Learned estimates of DFT results.

At the ML-r2SCAN level, Sc6Ta4C8Bi (I4_1/acd) shows a predicted band gap of 0.0 eV.
At the ML-r2SCAN level, La4Ag3Zn (Pmm2) shows a predicted band gap of 0.0 eV.
According to ML-r2SCAN, Zn2SrGa2 (I4/mmm) has a predicted band gap of 0.0 eV.
At the ML-r2SCAN level, AlIn6Mo3O10 (C2/m) shows a predicted band gap of 0.0 eV.
According to ML-r2SCAN, Al24GeSi5O48 (P2/m) has a predicted band gap of 4.8 eV.
According to ML-r2SCAN+rVV10, Na2InSbO6 (Cccm) has a predicted band gap of 2.1 eV.
According to ML-r2SCANh, Ca2AuCd2N3 (P63/mmc) has a predicted band gap of 1.2 eV.
According to ML-r2SCAN, Sr2AuZn5 (Cmcm) has a predicted band gap of 0.0 eV.